Estimates for ideal, clean interfaces

TaC(100) (Fm-3m)/BaNiF6(10-10) (R-3m) junction; surrogate r²SCAN+rVV10 (remark: this method failed a lab check: work of separation); interface separation energy 2.24 J m⁻²
Sr(001) on IrO2(110) (rutile structure); surrogate r²SCAN+rVV10 (remark: this method has passed no lab check, and failed one on pairs that react); work of interfacial separation per unit area 3.31 J m⁻²
TaC(100) (Fm-3m)/Co(10-10) (P63/mmc) junction; surrogate r²SCAN+rVV10; interface separation energy 2.76 J m⁻²
TaO2(100) (P42/mnm)/Be(0001) (P63/mmc) junction; surrogate r²SCAN+rVV10; interface separation energy 1.68 J m⁻²
I4/m Nb21S8(100) on P-3m1 TiTe2(0001); surrogate r²SCAN+rVV10; interface separation energy 1.44 J m⁻²
Y3Ge5(001) (Fdd2)/Ti2O(01-11) (P-3m1) junction; surrogate r²SCAN+rVV10; interface separation energy 2.44 J m⁻²
C2/m Nb6C5(021) on Cmcm TaB(010); surrogate r²SCAN+rVV10; interface separation energy 4.16 J m⁻²
Pm-3m PrCd(100) on Fm-3m NiSi2(111); surrogate r²SCAN+rVV10; interface separation energy 2.8 J m⁻²